largely disordered Lu3Pt electrode on a-ZrO2 by ML-r2SCAN (remark: a learned potential made the glass) => unrelaxed work of separation 4.99 J/m²